formula, symmetry, functional, result
ZnAs2S4, No. 82, ML-r2SCAN+rVV10 shifted to the HSE06 gap, n(589 nm) 2.93
Tl2AgPdF6, No. 87, ML-r2SCAN meta-GGA, mean atomic volume 16.3 A^3/atom
Co2Ta3, No. 166, ML-r2SCAN meta-GGA, saturation magnetization 0.021 T
MnFeHgRuSe4, R-3, ML-r2SCAN+rVV10, imaginary part of the relative permittivity at 633 nm 12.3